1. junction between CaSn0.5Ge0.5O3 and PbHfO3 on YSc0.25In0.75O3(001): an ML model of a dielectric-dependent hybrid with spin–orbit coupling (remark: this method failed a lab check) valence-band edge of CaSn0.5Ge0.5O3 above that of PbHfO3 -1.33 eV
2. La2O3 [Ia-3], neutral La vacancy, La-rich: ML-r2SCAN meta-GGA E_f 12.80 eV
3. CoSi2(111)/single-layer phosphorene junction: ML-r2SCAN+rVV10 energy per unit area to separate the interface into unrelaxed slabs 1.28 J/m2
4. trigonal Ti2Ni3As4 [P3m1]: ML-r2SCAN+rVV10 shear modulus G 58 GPa
5. amorphous BeZrO3 on monolayer WSe2: ML-r2SCAN with hybrid band edges (remark: a learned potential made the glass; this method failed a lab check) conduction band offset (BeZrO3 relative to WSe2) 1.67 eV
6. (1 0 1) monoclinic AgBi3Se5 surface [C2/m]: ML-r2SCAN+rVV10 IP 4.95 eV
7. zinc in hexagonal close-packed cobalt at 800 K: ML-r2SCAN meta-GGA ΔG_seg at grain boundaries -0.13 eV
8. amorphous W68B32: ML-r2SCAN meta-GGA (remark: a learned potential made the glass) E_form 0.08 eV atom⁻¹